Surrogate-model predictions

{"formula": "2H-WSe2", "sg": "P63/mmc", "case": "Ti on W's site next to interstitial Cl", "xc": "surrogate HSE06", "pair binding energy for Ti_W²⁻ + Cl_i⁺ ⇌ (Ti_W–Cl_i)⁻ (positive = bound) [eV]": 1.41}